| Crystal | Symmetry | Method | Remark | Result |
|---|---|---|---|---|
| InK$_2$Cl$_4$ | P2$_1$/c, monoclinic | ML-r2SCAN+U and HSE06 | - | static dielectric constant 7 |
| P6$_3$mc molybdenum mononitride (10$\bar{1}$0) grown on Fd$\bar{3}$m magnesium aluminate (100) | - | ML-r2SCAN+rVV10 | this method failed a lab check | work of separation 2.5 J/m² |
| TaIr contact on germanium(111) | - | ML-r2SCAN | - | interface energy 1.0 J/m² |
| SbP$_3$RuRh$_3$O$_4$ | P4mm, tetragonal | ML-r2SCAN | - | plasma frequency 2.7 eV |
| Fm$\bar{3}$m lanthanum antimonide (100) grown on P6$_3$/mmc ruthenium(10$\bar{1}$0), coincidence cell 3 | - | ML-r2SCAN+rVV10 | this method failed a lab check | work of separation 2.8 J/m² |
| CuYPO | P4/nmm, tetragonal | ML-r2SCAN+rVV10 | - | bulk modulus 102 GPa |
| Fe(110) on AlN(10−10) (wurtzite structure) | - | ML-r2SCAN+rVV10 with HSE06 band edges | - | electron barrier 2.9 eV |
| P$\bar{3}$m1 calcium iodide (0001) deposited on Fd$\bar{3}$m silicon(100), coincidence cell 3 | - | ML-r2SCAN+rVV10 with HSE06 band edges | - | valence offset (film less substrate) -2.0 eV |
| ScY$_{12}$LaTe$_9$Se$_5$ | R$\bar{3}$m, rhombohedral | ML-HSE06 | - | estimated band gap 0.0 eV |
| TiCo9Ge4 | I-42m | ML-r2SCAN | - | mean linear thermal expansion at 300 K 12 ppm/K |
| R-3 MgPSe3(0001) on Pnma MoO3(100) | - | ML-r2SCAN+rVV10 with HSE06 band edges | - | valence offset (film less substrate) 2.5 eV |
| amorphous Y–Ba–Zr–O (21.2 at.% Y, 19 at.% Ba, 3 at.% Zr and 56.8 at.% O) | - | ML-r2SCAN with HSE06's shift | a learned potential made the glass; this method failed a lab check | estimated Tauc gap 4.5 eV |